compound; symmetry; theory; result
MgZn2Cd9O12; Imm2; ML-r2SCAN meta-GGA; electron density of states mass 0.131 m_e
CuMn2F12; C2/c, No. 15; ML-r²SCAN+U; volume 11.8 Å³ per atom
TlLa2VO5; P2_1, No. 4; ML-r²SCAN+U; distance to the next conduction band of its spin 0.02 eV
CuZn2GaTe4; I-42m; ML-r²SCAN and r²SCAN+rVV10; refractive index 3.05
Ag3Nb3O6(BO3)2; P31m, No. 157; ML-r2SCAN meta-GGA; strongest infrared line 1023 cm-1
Sn2OF3; Imma, No. 74; ML-r²SCAN+U; elastic constant (C33) 74 GPa
CaLaAl2Zn4Ga4; Cmmm, No. 65; ML-r2SCAN meta-GGA; interband ε2 (0.75 eV) 53
Fm-3m NaCl(100) on R-3m PdCoO2(0001); -; ML-r²SCAN+rVV10; shortest distance across 2.49 Å